Estimates from a network trained on simulations for possibly hypothetical materials (not calculations).

- GaAs0.625Sb0.375/GaSb on InP(001): ML-HSE06 with spin–orbit coupling (remark: this method failed a lab check) valence-band edge of GaAs₀.₆₂₅Sb₀.₃₇₅ above that of GaSb -0.5 eV
- In0.125Ga0.875P0.75Sb0.25/Zn0.375Cd0.125Mg0.5S on GaAs0.8125Sb0.1875(001): ML-HSE06 with spin–orbit coupling (remark: this method failed a lab check) valence-band edge of In₀.₁₂₅Ga₀.₈₇₅P₀.₇₅Sb₀.₂₅ above that of Zn₀.₃₇₅Cd₀.₁₂₅Mg₀.₅S 1.9 eV
- InGaAs (In fraction 0.625)/InP grown on InAs(110): ML-HSE06 with spin–orbit coupling (remark: this method failed a lab check) valence-band edge of In₀.₆₂₅Ga₀.₃₇₅As above that of InP 0.4 eV
- In₀.₆₂₅Al₀.₀₆₂₅Ga₀.₃₁₂₅As/Al₀.₃₁₂₅Ga₀.₆₈₇₅As₀.₉₃₇₅Sb₀.₀₆₂₅ grown on GaSb(001): ML-HSE06 with spin–orbit coupling (remark: this method failed a lab check) valence-band edge of In₀.₆₂₅Al₀.₀₆₂₅Ga₀.₃₁₂₅As above that of Al₀.₃₁₂₅Ga₀.₆₈₇₅As₀.₉₃₇₅Sb₀.₀₆₂₅ -0.1 eV
- GaP/Hg₀.₃₇₅Zn₀.₄₃₇₅Cd₀.₁₈₇₅S grown on Ge₀.₈₇₅Sn₀.₁₂₅(001): ML-HSE06 with spin–orbit coupling (remark: this method failed a lab check) valence-band edge of GaP above that of Hg₀.₃₇₅Zn₀.₄₃₇₅Cd₀.₁₈₇₅S 0.8 eV
- InAlP (In fraction 0.9375)/InGaP (In fraction 0.9375) grown on AlAs₀.₃₁₂₅Sb₀.₆₈₇₅(110): ML-HSE06 with spin–orbit coupling (remark: this method failed a lab check) valence-band edge of In₀.₉₃₇₅Al₀.₀₆₂₅P above that of In₀.₉₃₇₅Ga₀.₀₆₂₅P 0.0 eV
- InGaSb (In fraction 0.4375)/AlGaSb (Al fraction 0.9375) grown on GaAs₀.₂₅Sb₀.₇₅(110): ML-HSE06 with spin–orbit coupling (remark: this method failed a lab check) valence-band edge of In₀.₄₃₇₅Ga₀.₅₆₂₅Sb above that of Al₀.₉₃₇₅Ga₀.₀₆₂₅Sb 0.6 eV
- GaAs₀.₀₆₂₅P₀.₃₇₅Sb₀.₅₆₂₅/InGaAs (In fraction 0.5) grown on Ge₀.₈₇₅Sn₀.₁₂₅(110): ML-HSE06 with spin–orbit coupling (remark: this method failed a lab check) valence-band edge of GaAs₀.₀₆₂₅P₀.₃₇₅Sb₀.₅₆₂₅ above that of In₀.₅Ga₀.₅As 0.3 eV
- GaSb/ZnSe grown on GaAs(001): ML-HSE06 with spin–orbit coupling (remark: this method failed a lab check) valence-band edge of GaSb above that of ZnSe 2.0 eV
- In₀.₅₆₂₅Al₀.₁₈₇₅Ga₀.₂₅As/AlSb grown on InP(001): ML-HSE06 with spin–orbit coupling (remark: this method failed a lab check) valence-band edge of In₀.₅₆₂₅Al₀.₁₈₇₅Ga₀.₂₅As above that of AlSb -0.6 eV
- Al0.9375Ga0.0625As0.8125P0.1875/GaAs on GaAs(001): ML-HSE06 with spin–orbit coupling (remark: this method failed a lab check) valence-band edge of Al₀.₉₃₇₅Ga₀.₀₆₂₅As₀.₈₁₂₅P₀.₁₈₇₅ above that of GaAs -0.6 eV
- GaAs/Zn0.6875Mg0.3125S0.3125Se0.6875 on GaAs(001): ML-HSE06 with spin–orbit coupling (remark: this method failed a lab check) valence-band edge of GaAs above that of Zn₀.₆₈₇₅Mg₀.₃₁₂₅S₀.₃₁₂₅Se₀.₆₈₇₅ 1.3 eV
- AlGaAs (Al fraction 0.625)/In₀.₈₁₂₅Ga₀.₁₈₇₅As₀.₆₂₅P₀.₃₇₅ grown on In₀.₃₇₅Al₀.₆₂₅As(001): ML-HSE06 with spin–orbit coupling (remark: this method failed a lab check) valence-band edge of Al₀.₆₂₅Ga₀.₃₇₅As above that of In₀.₈₁₂₅Ga₀.₁₈₇₅As₀.₆₂₅P₀.₃₇₅ -0.2 eV
- AlAsP (P fraction 0.5625)/AlAsSb (Sb fraction 0.1875) grown on GaAs(001): ML-HSE06 with spin–orbit coupling (remark: this method failed a lab check) valence-band edge of AlAs₀.₄₃₇₅P₀.₅₆₂₅ above that of AlAs₀.₈₁₂₅Sb₀.₁₈₇₅ -0.6 eV
- AlGaAs (Al fraction 0.375)/AlAs grown on GaP(001): ML-HSE06 with spin–orbit coupling (remark: this method failed a lab check) valence-band edge of Al₀.₃₇₅Ga₀.₆₂₅As above that of AlAs 0.4 eV
- ZnSe/Zn₀.₈₇₅Cd₀.₁₂₅S₀.₁₈₇₅Se₀.₈₁₂₅ grown on Zn₀.₅Mg₀.₅Se(001): ML-HSE06 with spin–orbit coupling (remark: this method failed a lab check) valence-band edge of ZnSe above that of Zn₀.₈₇₅Cd₀.₁₂₅S₀.₁₈₇₅Se₀.₈₁₂₅ 0.1 eV
- InP/Sn grown on InP(001): ML-HSE06 with spin–orbit coupling (remark: this method failed a lab check) valence-band edge of InP above that of Sn -0.9 eV
- HgCdSe (Hg fraction 0.3125)/HgZnTe (Hg fraction 0.0625) grown on ZnTe(110): ML-HSE06 with spin–orbit coupling (remark: this method failed a lab check) valence-band edge of Hg₀.₃₁₂₅Cd₀.₆₈₇₅Se above that of Hg₀.₀₆₂₅Zn₀.₉₃₇₅Te -0.6 eV
- Al0.875Ga0.125As/AlAs0.3125Sb0.6875 on InAs(110): ML-HSE06 with spin–orbit coupling (remark: this method failed a lab check) valence-band edge of Al₀.₈₇₅Ga₀.₁₂₅As above that of AlAs₀.₃₁₂₅Sb₀.₆₈₇₅ -0.3 eV
- InP/InPSb (Sb fraction 0.3125) grown on GaSb(001): ML-HSE06 with spin–orbit coupling (remark: this method failed a lab check) valence-band edge of InP above that of InP₀.₆₈₇₅Sb₀.₃₁₂₅ -0.4 eV
- InAlSb (In fraction 0.875)/InGaSb (In fraction 0.8125) grown on InAs(001): ML-HSE06 with spin–orbit coupling (remark: this method failed a lab check) valence-band edge of In₀.₈₇₅Al₀.₁₂₅Sb above that of In₀.₈₁₂₅Ga₀.₁₈₇₅Sb 0.0 eV
- InAs/GaAsSb (Sb fraction 0.25) grown on In₀.₃₇₅Al₀.₆₂₅As(001): ML-HSE06 with spin–orbit coupling (remark: this method failed a lab check) valence-band edge of InAs above that of GaAs₀.₇₅Sb₀.₂₅ -0.1 eV
- In₀.₁₈₇₅Al₀.₈₁₂₅As₀.₁₈₇₅P₀.₈₁₂₅/AlP grown on AlAs₀.₄₃₇₅P₀.₅₆₂₅(001): ML-HSE06 with spin–orbit coupling (remark: this method failed a lab check) valence-band edge of In₀.₁₈₇₅Al₀.₈₁₂₅As₀.₁₈₇₅P₀.₈₁₂₅ above that of AlP 0.2 eV
- ZnCdSe (Zn fraction 0.6875)/Zn₀.₆₈₇₅Mg₀.₃₁₂₅S₀.₀₆₂₅Se₀.₉₃₇₅ grown on Zn₀.₇₅Cd₀.₂₅Se(001): ML-HSE06 with spin–orbit coupling (remark: this method failed a lab check) valence-band edge of Zn₀.₆₈₇₅Cd₀.₃₁₂₅Se above that of Zn₀.₆₈₇₅Mg₀.₃₁₂₅S₀.₀₆₂₅Se₀.₉₃₇₅ 0.3 eV
- GaAs0.625Sb0.375/In0.5625Ga0.4375As0.625Sb0.375 on InP(110): ML-HSE06 with spin–orbit coupling (remark: this method failed a lab check) valence-band edge of GaAs₀.₆₂₅Sb₀.₃₇₅ above that of In₀.₅₆₂₅Ga₀.₄₃₇₅As₀.₆₂₅Sb₀.₃₇₅ -0.2 eV
- AlSb/In₀.₁₂₅Al₀.₇₅Ga₀.₁₂₅Sb grown on GaSb(001): ML-HSE06 with spin–orbit coupling (remark: this method failed a lab check) valence-band edge of AlSb above that of In₀.₁₂₅Al₀.₇₅Ga₀.₁₂₅Sb -0.2 eV
- In0.25Al0.75As/Al0.6875Ga0.3125As on InP(001): ML-HSE06 with spin–orbit coupling (remark: this method failed a lab check) valence-band edge of In₀.₂₅Al₀.₇₅As above that of Al₀.₆₈₇₅Ga₀.₃₁₂₅As -0.1 eV
- SiGe (Ge fraction 0.75)/SiGe (Ge fraction 0.40625) grown on Ge(001): ML-HSE06 with spin–orbit coupling (remark: this method failed a lab check) valence-band edge of Si₀.₂₅Ge₀.₇₅ above that of Si₀.₅₉₃₇₅Ge₀.₄₀₆₂₅ 0.2 eV
- In0.5625Al0.0625Ga0.375As/Al0.9375Ga0.0625As0.8125Sb0.1875 on InP(001): ML-HSE06 with spin–orbit coupling (remark: this method failed a lab check) valence-band edge of In₀.₅₆₂₅Al₀.₀₆₂₅Ga₀.₃₇₅As above that of Al₀.₉₃₇₅Ga₀.₀₆₂₅As₀.₈₁₂₅Sb₀.₁₈₇₅ 0.2 eV
- Si0.96875Sn0.03125/Si0.46875Ge0.40625Sn0.125 on Si(001): ML-HSE06 with spin–orbit coupling (remark: this method failed a lab check) valence-band edge of Si₀.₉₆₈₇₅Sn₀.₀₃₁₂₅ above that of Si₀.₄₆₈₇₅Ge₀.₄₀₆₂₅Sn₀.₁₂₅ -0.7 eV
- GaAsSb (Sb fraction 0.8125)/MgSeTe (Te fraction 0.125) grown on AlAs₀.₁₈₇₅Sb₀.₈₁₂₅(001): ML-HSE06 with spin–orbit coupling (remark: this method failed a lab check) valence-band edge of GaAs₀.₁₈₇₅Sb₀.₈₁₂₅ above that of MgSe₀.₈₇₅Te₀.₁₂₅ 2.0 eV
- Ge/SiGe (Ge fraction 0.53125) grown on Si₀.₂₁₈₇₅Ge₀.₇₈₁₂₅(001): ML-HSE06 with spin–orbit coupling (remark: this method failed a lab check) valence-band edge of Ge above that of Si₀.₄₆₈₇₅Ge₀.₅₃₁₂₅ 0.4 eV